Approximate values from a learned model for materials that may not exist (not first-principles results)

When Nb2O2(MoO4)3 (P1) is calculated with ML-r²SCAN, the CBM effective mass is 1.12 mₑ. When BaTa$_{2}$O$_{6}$ (barium metatantalate) (P4/mmm) is calculated with ML-r²SCAN, the CBM effective mass is 0.50 mₑ. We ran ML-r2SCAN+rVV10 on K2Mg3S4 (P2/c) and found that its CBM effective mass is 0.32 mₑ. When C$_{9}$H$_{11}$N$_{3}$O$_{2}$S (Cc) is calculated with ML-r2SCAN+rVV10, the CBM effective mass is 6.7 mₑ. We ran ML-r2SCAN+U on NiScCrO4 (Imma) and found that its CBM effective mass is 2.03 mₑ. When BaIn$_{2}$As$_{2}$O$_{7}$ (R32) is calculated with ML-r²SCAN, the CBM effective mass is 1.14 mₑ. When Mg$_{10}$NiO$_{10}$(OH)F (R$\bar{3}$m) is calculated with ML-r2SCAN+rVV10, without spin-orbit coupling, over all directions, the CBM effective mass is 4.1 mₑ. When Y2(AsO4)(PO4) (P21) is calculated with ML-r²SCAN, the CBM effective mass is 0.69 mₑ. When SrTi(AsO$_{4}$)$_{2}$ (C2/m) is calculated with ML-r²SCAN, the CBM effective mass is 2.04 mₑ. We ran ML-r2SCAN+rVV10 on C5H8Sb4O6 (P-1) and found that its CBM effective mass is 1.61 mₑ. When ordered Ba$_{4}$SiSe$_{2.5}$S$_{3.5}$ (P2$_{1}$) is calculated with ML-r2SCAN+rVV10, the CBM effective mass is 0.93 mₑ. We ran ML-r2SCAN+rVV10 on Sr$_{3}$Bi$_{2}$ (tristrontium dibismuthide) (P$\bar{3}$m1) and found that its CBM effective mass is 0.258 mₑ. We ran ML-r2SCAN+U+rVV10 on Sr$_{2}$Cu$_{3}$S$_{5}$O$_{20}$ (P$\bar{3}$m1) and found that its CBM effective mass is 11.3 mₑ. When Cu$_{2}$SiO$_{3}$(O$_{2}$) (P2/c) is calculated with ML-r²SCAN, the CBM effective mass is 2.26 mₑ. When Ca$_{3}$CoNbO$_{7}$ (Cm) is calculated with ML-r2SCAN+U, the CBM effective mass is 0.96 mₑ. We ran ML-r2SCAN+U on Ca6Hf2CdIr4O23 (Cmcm) and found that its CBM effective mass is 1.84 mₑ.